Estimates for ideal, clean interfaces

| crystal | method | remark | work of separation [J/m²] |
|---|---|---|---|
| Sb₂Te(0001)/Ni₃Se₂(011̄2) | surrogate r²SCAN+rVV10 | - | 0.33 |
| NiO(100)/BiInO₃(110) | surrogate r²SCAN+rVV10 | - | 0.78 |
| P42/m PdS(001) on P4/nmm LaCuOS(001) | surrogate r²SCAN+rVV10 | - | 1.51 |
| P42/mnm MoO2(001) on P-3m1 PdTe2(0001) | surrogate r²SCAN+rVV10 | - | 1.03 |
| TaO₂(100)/Cd(101̄0) | surrogate r²SCAN+rVV10 | - | 0.52 |
| TiAl₃(001)/Li₂O(111) | surrogate r²SCAN+rVV10 | this method failed a lab check: work of separation | 0.81 |
| SmRh(100)/MnIr(112) | surrogate r²SCAN+rVV10 | - | 4.21 |
| TiSe₂(0001)/AlB2-type YSi₂(101̄0) | surrogate r²SCAN+rVV10 | - | 0.45 |
| WC(101̄0)/ZrTe₂(0001) | surrogate r²SCAN+rVV10 | - | 0.46 |
| Fm-3m Ac(111) on Pnma NiGe(101) | surrogate r²SCAN+rVV10 | - | 2.8 |
| Cu₃Al(001)/Sr₂PdO₃(001) | surrogate r²SCAN+rVV10 | this method failed a lab check: work of separation | 1.67 |
| BaAgP(0001)/CaI₂(0001) | surrogate r²SCAN+rVV10 | - | 0.31 |